Surrogate-model predictions

ML-r2SCAN+rVV10 run on rhombohedral Sb(0001)/orthorhombic HfSi2(001) junction finished: work of separation = 0.77 J/m²
ML-r2SCAN+rVV10 run on P6/mmm LaZn5(10-10) on I-42d CdGeAs2(110) (remark: this method failed a lab check: work of separation) finished: work of separation = 2.03 J/m²